These calculated values have been blurred a little, so none is exact.

Question: For the oxygen-hydrogen pair (Oᵢ–Hᵢ) in polar orthorhombic hafnia (Pca2₁), what is the metastable (−3/−2) level relative to the valence band maximum in approximate r2SCAN? Answer: 2.09 eV.
Approximate HSE06 metastable (+1/+2) level relative to the valence band maximum for Cl on S's site next to interstitial H in zinc-blende ZnS (F-43m) (remark: Cl_S–H_i(+2) is lower with its parts further apart): 1.69 eV.
In approximate r2SCAN, the metastable (−4/−3) level relative to the valence band maximum associated with the vacancy-tin pair (V_Si–Sn_Si) in low quartz (silica) (remark: Sn_Si–v_Si(-4) may not be converged; Sn_Si–v_Si can rearrange into a lower defect) is 4.46 eV.
With exchange and correlation described by approximate r2SCAN, the metastable (+3/+4) level relative to the valence band maximum for the carbon-boron pair (C_N–B_Al) in wurtzite aluminum nitride (P6₃mc) (remark: B_Al–C_N(+3) has rearranged away from the named sites) is -0.40 eV.
For the niobium-fluorine pair (Nb_Hf–F_O) in monoclinic hafnia (remark: some electrons of F_O–Nb_Hf(-3) may be the host's own), the metastable (−3/−2) level relative to the valence band maximum expected from approximate HSE06 is 5.44 eV.
If you need the metastable (0/+1) level relative to the valence band maximum for interstitial oxygen (Oᵢ) in hexagonal lanthana (P3̄m1), approximate r2SCAN gives -0.3 eV.
[approximate r2SCAN] The metastable (−1/0) level relative to the valence band maximum for a vacancy of O next to a vacancy of Ti in rutile TiO2 (P42/mnm) (remark: sensitive to the host's soft mode; the host may rearrange around v_O–v_Ti(0)) is about 0.48 eV.
In the approximate r2SCAN description of the titanium-fluorine pair (Ti_Al–F_O) in sapphire (aluminum oxide), the metastable (−1/0) level relative to the valence band maximum is about 6.68 eV.
Checked the approximate PBE0 metastable (−1/0) level relative to the valence band maximum for a nitrogen-for-oxygen substitution (N_O) in baddeleyite (zirconium dioxide) and got about 2.16 eV.
The metastable (+1/+2) level relative to the valence band maximum that approximate HSE06 assigns to the hydrogen-silicon pair (Hᵢ–Si_Al) in rhombohedral perovskite LAO (remark: Si_Al–H_i(+2) is lower with its parts further apart) is about 4.6 eV.
Q: What is the approximate r2SCAN metastable (−3/−2) level relative to the valence band maximum for the vacancy-aluminum pair (V_O–Al_Zr) in ordered Hf₀.₅Zr₀.₅O₂ (Pc, an ordered alloy)? A: about 4.09 eV.
The value we adopt for the approximate HSE06 metastable (+1/+2) level relative to the valence band maximum of the lanthanum-carbon pair (La_Zr–C_O) in ordered Hf₀.₅Zr₀.₅O₂ (Pc, an ordered alloy) is 2.9 eV.
The approximate r2SCAN prediction for the metastable (−4/−3) level relative to the valence band maximum of the oxygen-oxygen pair (Oᵢ–Oᵢ) in alpha-aluminum oxide (R3̄c) (remark: O_i–O_i(-4) may not be converged) is 3.3 eV.
